Machine-learning estimates, not calculations

Calculations on Ge substituting Zn and migrating via a Zn vacancy, q = 0 in ZnSe (zinc-blende) with ML-predicted r2SCAN yield a diffusion barrier of 1.77 eV. With estimated HSE06, we obtain for the Li_Zn-P_Zn complex in InGaZnO4 (space group P2/m) (an ordered alloy) (remark: shallow levels aren't counted) a ε(+2/0) measured down from the conduction band edge of 0.32 eV. With ML-HSE06, we obtain for a single O atom replacing N and the Mn-on-Si substitution side by side in beta-Si3N4 a pair binding energy (Mn_Si(-2) + O_N(+1) → Mn_Si–O_N(-1)) of 2.41 eV. With estimated HSE06, we obtain for Ni at an interstitial site as a nearest neighbour of one Nb atom in place of a host Hf atom in monoclinic HfO2 a fixed-charge binding energy for Nb_Hf(+1) + Ni_i(0) → Nb_Hf–Ni_i(+1) of 0.35 eV. Calculations on migration of the vanadium interstitial in gallium arsenide (space group F-43m, no. 216) (zinc-blende, q = +1) with ML-estimated r2SCAN yield a migration barrier of 0.95 eV. With ML-HSE06, we obtain for S_i in the -2 charge state in rhombohedral LiTaO3 a migration enthalpy of 1.21 eV. Calculations on calcium in place of one gallium atom paired with yttrium replacing a gallium atom in wurtzite GaN with ML-HSE06 (remark: shallow levels aren't counted) yield a distance of the 0/-1 level below the conduction band of 2.65 eV. Calculations on the Be_i-N_i pair in 4H-SiC with ML-HSE06 yield a binding energy (positive if they attract) (Be_i(+2) + N_i(-1) → Be_i–N_i(+1)) of 3.35 eV. With ML-HSE06, we obtain for a single Co interstitial in the first coordination shell of a single H interstitial in zinc-blende ZnS (remark: shallow levels aren't counted) a ε(+2/0) − E_V of 1.57 eV. With ML-estimated HSE06, we obtain for a nearest-neighbor pair of a Na interstitial and Mg substituting for Zr in HfZrO4 (space group Pc) (an ordered alloy) a pair binding energy (Mg_Zr(-2) + Na_i(+1) → Mg_Zr–Na_i(-1)) of 0.93 eV. Calculations on Ge substituting for Al directly beside Mo at a site normally held by Al in alpha-Al2O3 (space group R-3c) with estimated HSE06 (remark: shallow levels aren't counted) yield a -3/-4 ionization level above the VBM of 7.92 eV. With ML-predicted HSE06, we obtain for Cu on Ga's site next to Ti on Ga's site in β-Ga2O3 a binding energy (attraction positive) for Cu_Ga(-1) + Ti_Ga(+1) → Cu_Ga–Ti_Ga(0) of 0.67 eV. With ML-HSE06, we obtain for S on O's site next to Te on O's site in wurtzite ZnO (remark: shallow levels aren't counted) a thermodynamic +1/0 level above the valence band of 0.75 eV. Calculations on As substituting for Hf and substitutional N on the O site side by side in hafnon, HfSiO4 with ML-HSE06 yield a binding energy of the complex formed via As_Hf(+1) + N_O(0) → As_Hf–N_O(+1) of 0.81 eV. With ML-predicted HSE06, we obtain for a Ta atom occupying a Zr site beside B in place of one Zr atom in monoclinic ZrO2 (space group P21/c) a binding energy (positive if they attract) (B_Zr(+1) + Ta_Zr(+1) → B_Zr–Ta_Zr(+2)) of 0.1 eV. Calculations on the first-neighbour pair formed by one O atom in an interstitial position and one Al atom in place of a host Ga atom in zinc-blende GaP with ML-estimated HSE06 yield a charge-neutral pair binding energy of 0.31 eV. Calculations on Br occupying one N site adjacent to the O_N substitutional defect in bulk hexagonal BN with ML-predicted HSE06 (remark: shallow levels aren't counted) yield a position of the +3/+1 level above the VBM of 2.22 eV. With surrogate HSE06, we obtain for Ge at a site normally held by Ga as a nearest neighbour of Nb occupying one In site in CuAu-I ordered InGaAs2 (an ordered alloy) (remark: shallow levels aren't counted) a location of ε(+3/+1) above the valence band edge of 0.04 eV. Calculations on the P-on-Ge substitution in the first coordination shell of a single Zn atom replacing Ge in diamond-cubic Ge (space group Fd-3m) with ML-HSE06 yield a E_B (neutral) of 1.65 eV. With ML-estimated HSE06, we obtain for a nearest-neighbor pair of a H interstitial and C substituting for O in cubic Y2O3 (space group Ia-3) (remark: shallow levels aren't counted) a ε(+1/0) − E_V of 3.35 eV. With estimated HSE06, we obtain for C on Ti's site next to interstitial Cu in rutile TiO2 (remark: shallow levels aren't counted) an energy of the +4/+3 transition below the conduction band bottom of 3.11 eV. Calculations on a nearest-neighbor pair of a Be atom at an interstitial site and substitutional N on the O sublattice in bixbyite In2O3 with ML-predicted HSE06 (remark: shallow levels aren't counted) yield a transition level above valence band (+5/+4) of 0.67 eV. With ML-estimated HSE06, we obtain for a complex of Ge at a Si site and a Na_Si substitution in alpha-quartz SiO2 (space group P3221) (remark: shallow levels aren't counted) a (0/-1) level measured from the valence band maximum of 2.02 eV. Calculations on P on the Al sublattice paired with Sb at a site normally held by Al at nearest-neighbour distance in zinc-blende AlAs with ML-HSE06 yield a binding energy (positive if they attract) (P_Al(+2) + Sb_Al(+2) → P_Al–Sb_Al(+4)) of -1.37 eV.